Predictions of a model fitted to DFT for real and hypothetical materials (not simulated directly)

We ran ML-HSE06 on Ni$_{3}$Sb$_{4}$O$_{6}$F$_{6}$ (100) (No. 217) (from the bulk band edges) and found that its valence band maximum below the vacuum level is 7.61 eV.
We ran ML-r2SCAN with HSE06 band edges on Au vacancy in BaAu3GaS4 (C2221) (in the growth that favours it most) (remark: further charges may be stable) and found that its E$_{form}$ (E$_{F}$ at midgap) is -0.05 eV.
When Ag(111)/AlN(11$\bar{2}$0) is calculated with ML-r2SCAN+rVV10 with HSE06 band edges, the Schottky barrier to the conduction band is 3.01 eV.
When SrCu$_{2}$Ni$_{2}$F$_{12}$ (strontium copper nickel fluoride) (No. 201) is calculated with ML-r2SCAN+U, the shear elastic modulus is 43.5 GPa.
When Cl$_{2}$O$_{5}$ (001) (No. 14) (from the bulk band edges) is calculated with ML-r2SCAN+rVV10, the valence band maximum below the vacuum level is 8.61 eV.
We ran ML-HSE06 on La$_{3}$Mg$_{2}$TiNbO$_{11}$ (No. 38) and found that its predicted VBM–CBM gap is 4.54 eV.
When a (310)-oriented surface of CsAu$_{4}$Ga$_{4}$ intermetallic (No. 87) is calculated with ML-r²SCAN, the E$_{surf}$ is 0.62 J m⁻².
We ran ML-r²SCAN on pyrite-type OsSe$_{2}$ and found that its predicted VBM–CBM gap is 0.05 eV.
We ran ML-r²SCAN on Sr6In2W2Br4O13 (P-1) and found that its optical permittivity ε$_{opt}$ is 3.90.
We ran ML-r2SCAN with HSE06 band edges on the interface between Zr$_{3}$Si$_{2}$ and AlGaN$_{2}$(000$\bar{1}$) (remark: this method failed a lab check) and found that its Schottky barrier to the conduction band is 1.74 eV.
When amorphous Si–Al–Ti–O–N (28.7 at.% Si, 8 at.% Al, 1.5 at.% Ti, 40.1 at.% O and 21.6 at.% N) is calculated with ML-HSE06 (remark: a learned potential made the glass), the predicted E$_{g}$ including tail states is 3.51 eV.
When amorphous FeCrB (atomic ratio Fe:Cr:B = 66:5:29) is calculated with ML-r²SCAN (remark: a learned potential made the glass; the modulus is about 15% above a fully relaxed glass's), the E-modulus is 199 GPa.